All results below come from a machine-learned surrogate that estimates what the named method would give; none is a calculation or measurement. Some random noise has been added.

Checked the ML-predicted HSE06 pairwise binding energy for a defect pair in rutile SnO2 with Cr substituting for Sn next to one Mn atom in an interstitial position (remark: all defects neutral) and got about 3.9 eV.
The interfacial dopant segregation energy obtained with ML-predicted r2SCAN for the Mo3Si/Ge(001) interface with Se at a site normally held by Ge (remark: an idealized interface) is about -2.0 eV.
For reference, the ML-predicted r2SCAN interface segregation energy (referenced to the dopant inside the semiconductor, negative if the best interface site attracts it) for the Ni2Si (Co2Si type)/Ge(111) interface with interstitial F (remark: an idealized interface) is about -0.9 eV.
Property: defect-defect binding energy; system: Si occupying one Sn site and an extra N atom between lattice sites on neighbouring sites in SnO (remark: all defects neutral); ML-predicted HSE06 value: about 2.1 eV.
